formula  space group  functional  result
Fe3Sr2  Immm  ML-r2SCAN  Drude plasma energy ħΩ_p 2.3 eV
Lu5PtV9  P1  ML-r2SCAN, from the Fermi surface  mean plasma energy ħω_p 1.4 eV
LaPrZr2Ge7  P-62m  ML-r2SCAN  Drude plasma energy ħΩ_p 3.4 eV
AuPd4Rh3  P31m  ML-r2SCAN  Drude plasma energy ħΩ_p 5.3 eV
Mo2O5Sn  P2_1/c  ML-r2SCAN+rVV10  Drude plasma energy ħΩ_p 1.5 eV
Al5PdTi4  P4/mmm  ML-r2SCAN  Drude plasma energy ħΩ_p 3.8 eV
Ag5Mg2Sn  Pbam  ML-r2SCAN+rVV10, from the Fermi surface  mean plasma energy ħω_p 6.4 eV
Fe8Mn2O39Sr13V3  P4/mmm  ML-r2SCAN+U  Drude plasma energy ħΩ_p 1.6 eV